Estimates, from a fitted model

# ML-estimated band gap energy [eV]; ML-estimated electronic dielectric constant; ML-estimated zero-frequency dielectric constant
InLi5Se4, 2.90 4.7 8.9
Ag3SBr0.3I0.7, 1.01 6.4 15.0
AgEuPSe4, 2.01 6.9 11.7
MnRbSbTe3, 0.76 9 17.7
Dy3Mg0.2Cd0.3SiS7, 2.70 6.1 14.7
Br6LiSi (Cmce, orthorhombic), 4.29 3.5 5.5
C2/m Er0.25Fe0.75AgW2O8, 2.31 5.2 17.4
SrV2SeO8, 2.44 4.1 12.4